ML-r²SCAN predicts that a-SiO2/(Li,In)O_x/a-HfO2 (Li:In = 75:25 in the interlayer) (remark: a learned potential made the glass; this method failed a lab check; the HfO2 is largely crystalline) has a ΔV_T of -0.760 V.

ML-r²SCAN predicts that Ca28Au11 [No. 98] has a compression modulus of 30.5 GPa.

ML-r²SCAN gives CuMg2WO6 [No. 14] a hole effective mass m_h* of 7.5 m_0.

ML-r²SCAN with hybrid band edges gives a Ge channel with an a-Ti0.6La0.4O1.54N0.17 dielectric (remark: a learned potential made the glass; this method failed a lab check) a conduction-band offset ΔE_c (Ti0.6La0.4O1.54N0.17 relative to Ge) of 1.75 eV.

ML-r²SCAN gives CaMn2AsN [No. 63] a compression modulus of 76 GPa.

ML-r²SCAN+rVV10 predicts that BiSeBr (bismuth selenobromide) [No. 156] has a hole effective mass m_h* of 0.97 m_0.

ML-HSE06+D3 predicts that Bi8Te3S9 [No. 2] has a predicted E_gap of 1.07 eV.

ML-r²SCAN with hybrid band edges predicts that amorphous Zr0.9Sr0.1O1.9 on monolayer MoS2 (remark: a learned potential made the glass; this method failed a lab check) has a conduction-band offset ΔE_c (Zr0.9Sr0.1O1.9 relative to MoS2) of 2.34 eV.

ML-r²SCAN+rVV10 gives Ba2SrCaSe4 [Pmn21] (at 300 K) an isotopically pure lattice thermal conductivity of 2.48 W/(m K).

ML-r²SCAN predicts that Sc9Ag2PdN2O [P21/m] has a compression modulus of 113 GPa.

ML-r²SCAN with HSE06's shift predicts that amorphous Ge9Sb19Te72 (remark: a learned potential made the glass; this method failed a lab check) has a predicted Tauc band gap of 0.55 eV.

ML-r²SCAN predicts that the (110) surface of AcNi2Si2 [P4/nmm] has a surface energy γ of 1.28 J/m2.

ML-HSE06 gives Pt on Ge's site in Ge3TiO8 [P-1] (remark: further charges may be stable) a (0/1+) level relative to the valence band maximum of 0.73 eV.

ML-r²SCAN gives Y6Nb2CdSeO18 [No. 33] a CBM effective mass of 2.61 m_0.

ML-r²SCAN predicts that Cr (chromium metal) [No. 229] has a resistivity ρ at 300 K of 12.7 uOhm cm.

ML-r²SCAN with HSE06's shift predicts that arsenic-phosphorus-tellurium-selenium glass (41 at.% As, 28 at.% P, 15 at.% Te and 16 at.% Se) (remark: a learned potential made the glass; this method failed a lab check) has a predicted Tauc band gap of 0.83 eV.

ML-r²SCAN predicts that a neutral missing yttrium atom in Y3Ag4Ga4 [No. 71] (Y-rich) has a formation energy of 3.42 eV.

ML-r²SCAN gives amorphous Si64H36 at 1.936 g/cm³ (remark: a learned potential made the glass) a static relative permittivity ε_r of 10.8.

ML-r²SCAN predicts that Ca3ZnSi2 [No. 11] has an unscreened plasma frequency of 1.07 eV.

ML-r²SCAN+rVV10 gives WO2Cl2 in bilayer form (remark: this method failed a lab check) a work of adhesion (W_ad) of 0.218 J/m2.

ML-r²SCAN+rVV10 with HSE06 band edges predicts that a NbO2(100)/Cu2O(110) junction has a valence band offset (NbO2 relative to Cu2O) of 0.15 eV.

ML-r²SCAN+rVV10 gives CsCu7Sn8 [No. 164] a predicted E_gap of 0.00 eV.

ML-r²SCAN+D3 gives amorphous Sb13As11Se76 (remark: a learned potential made the glass) a predicted E_gap (excl. tail states) of 1.28 eV.

ML-r²SCAN predicts that La3Si on amorphous Al2O3 (remark: a learned potential made the glass; this method failed a lab check) has an EWF of 3.33 eV.